# Properties predicted by machine learning for possibly hypothetical materials (not calculations)

Crystal, Symmetry, Theory, SOC-induced valence-band spin splitting [meV]
CdAu₂F₁₂, P4̄3m, ML-r²SCAN+SOC, 0.00
C₂H₂CdIN₃S, Pbcn, ML-r²SCAN+SOC, 0.00
Fr₃K₂AgSb₂, R3̄m, ML-r²SCAN+SOC, 0.00
LaHfBeN₃, P2₁/m, ML-r²SCAN+SOC, 0.00
RbTlSiSeS₂, C2/m, ML-r²SCAN+SOC, 0.00
C₈H₁₄ClN₃O₄, P1̄, ML-r²SCAN+SOC, 0.00
TlNbO₂F₂, Pc, ML-r²SCAN+SOC, 0.17
CsCdTmCl₆, P312, ML-r²SCAN+SOC, 13.29
Li₄H₆Se₅O₂₀, C2/c, ML-r²SCAN+SOC, 0.00
Cs₂CaCdAs₂, P4̄m2, ML-r²SCAN+SOC, 0.05
K₆NbSb₃O, P2₁3, ML-r²SCAN+SOC, 5.37
B₂H₆NBr₂, P1̄, ML-r²SCAN+SOC, 0.00